Estimates for ideal, clean interfaces

trigonal BaMg2Bi2 (10-11) covered by tetragonal MoSi2 (001); estimated r2SCAN+rVV10 (remark: this method failed a lab check: work of separation); work of separation 1 J/m²
cubic SrF2 (111) covered by hcp Er (10-10); estimated r2SCAN+rVV10 (remark: this method failed a lab check: work of separation); work of separation 0.8 J/m²
MAX-phase Ti2AlN (0001) covered by A15 Nb3Te (110); estimated r2SCAN+rVV10; work of separation 4.15 J/m²
rhombohedral Sb2Te3 (0001) covered by cubic ZnS (111)B; estimated r2SCAN+rVV10; work of separation 0.38 J/m²